Values estimated by a neural network for known or invented materials (not simulated directly):

According to ML-r2SCAN meta-GGA, Sc7Si12 (P6/m) has an interband part of Im ε(ω) at a photon energy of 1.25 eV of 33.0.
According to ML-r2SCAN meta-GGA, GaSi3Mo2Pd8 (Pm) has an interband part of Im ε(ω) at a photon energy of 1.25 eV of 33.5.
At the ML-r2SCAN meta-GGA level, InGaAg6 (Pm-3m) shows an interband part of Im ε(ω) at a photon energy of 1.25 eV of 19.2.
At the ML-r2SCAN meta-GGA level, H4AgAu5 (P4/mmm) shows an interband part of Im ε(ω) at a photon energy of 1.25 eV of 9.1.
According to ML-r2SCAN meta-GGA, Ca2CuZn16 (R3m) has an interband part of Im ε(ω) at a photon energy of 1.25 eV of 31.6.
At the ML-r2SCAN+rVV10 level, Ni2PtSe6 (Fmm2) shows an interband part of Im ε(ω) at a photon energy of 1.25 eV of 27.2.
According to ML-r2SCAN meta-GGA, BaSr7Ca14Zr2Ga16 (Cmcm) has an interband part of Im ε(ω) at a photon energy of 1.25 eV of 26.5.
According to ML-r2SCAN meta-GGA, niobium monohydride (P6_3/mmc) has an interband part of Im ε(ω) at a photon energy of 1.25 eV of 28.7.